crystal  space group  system  method  remark  result
TiCa<sub>2</sub>O<sub>4</sub>  Pnma, orthorhombic  Al replacing Ti (AlTi), at the defect's most favorable μ limit  ML-r²SCAN with HSE06 band edges  further charges may be stable  formation energy for E<sub>F</sub> in the middle of the band gap 0.06 eV
BiRb<sub>3</sub>Se<sub>3</sub>  P2<sub>1</sub>3, cubic  interstitial Ru (Ru<sub>i</sub>), at the defect's most favorable μ limit  ML-r²SCAN with HSE06 band edges  further charges may be stable  formation energy for E<sub>F</sub> in the middle of the band gap 2.62 eV
CoSr<sub>2</sub>Ge<sub>2</sub>O<sub>7</sub>  C2/c, monoclinic  Li replacing Co (LiCo), at the defect's most favorable μ limit  ML-r²SCAN with HSE06 band edges  further charges may be stable  formation energy for E<sub>F</sub> in the middle of the band gap 0.57 eV
Zn2TiO4  Imma  interstitial H  an ML model of the study of a defect (r²SCAN, against HSE06's band edges, with one trapped carrier's self-interaction removed)  further charges may be stable  defect formation energy at mid-gap under the most favorable growth conditions 0.18 eV
cubic perovskite SrSiO<sub>3</sub>  -  P replacing Si (PSi)  an ML model of the study of a defect (r²SCAN, against HSE06's band edges, with one trapped carrier's self-interaction removed)  further charges may be stable  defect formation energy at mid-gap under the most favorable growth conditions 1.53 eV
ordered Ge<sub>0.25</sub>Si<sub>0.75</sub>  P-4m2, tetragonal  N replacing Ge (NGe), at the defect's most favorable μ limit  ML-r²SCAN with HSE06 band edges  further charges may be stable  formation energy for E<sub>F</sub> in the middle of the band gap 3.75 eV
NiNa<sub>2</sub>KO<sub>2</sub>  P2<sub>1</sub>/c, monoclinic  vacant Ni site (VNi), at the defect's most favorable μ limit  ML-r²SCAN with HSE06 band edges  further charges may be stable  formation energy for E<sub>F</sub> in the middle of the band gap 1.05 eV
BiNaS2  Pnma  O on S's site, in the growth that favours it most  ML-r²SCAN+rVV10 with HSE06 band edges  further charges may be stable  formation energy for E<sub>F</sub> in the middle of the band gap 0.71 eV